Predictions of a model fitted to DFT for known or invented materials (not calculations):

[ML-r2SCAN] Al1 Nd1 O3 [Pnma, #62]: density of states effective mass of holes = 5 m_0
[ML-r2SCAN+rVV10] C20H25LaO4 [P1, #1]: density of states effective mass of holes = 10 m_0
[ML-r2SCAN+U] F12 K2 Mn3 Na1 [P-1, #2]: density of states effective mass of holes = 5 m_0
[ML-r2SCAN] La2AgSbS5 [Ima2]: density of states effective mass of holes = 2.1 m_0